Estimates, from a fitted model

Columns: ML-estimated ionization energy [electron volts]; ML-estimated ΔH_f [eV/atom]; ML-estimated E_g [electron-volts]; ML-estimated coefficient of thermal conductivity [W/m·K]
ZrS1.06Se0.94: 6.52 -1.6 1.4 6.5
Li7NbAs4: 4.34 -0.75 1.4 2.69
ClCSN: 6.84 0.22 3.4 2.41
Ag2ZnCl4: 7.74 -1.0 4.0 0.382
Ge2TeO: 5.19 -0.63 0.9 1.76
OsAsS3: 5.70 -0.37 1.3 7.8
Sn2O3: 5.63 -1.7 2.5 6.1
Nd0.9Pr0.1Se2: 5.54 -1.8 1.0 1.31
ZnI: 6.14 -0.62 3.4 2.59
Cd3HgSe4: 6.29 -0.60 0.9 1.62
RbK2As: 2.02 -0.46 0.9 0.81
H6PbCBrCl3: 6.95 -0.54 3.4 0.59
SiS: 5.68 -0.59 1.7 10.3
CuV4O11: 8.02 -2.1 1.6 2.96
CsCuTeF: 3.87 -1.4 1.2 3.18
Li0.06Zn0.94Ge1.1Ga0.9N3: 6.46 -0.49 3.1 14.9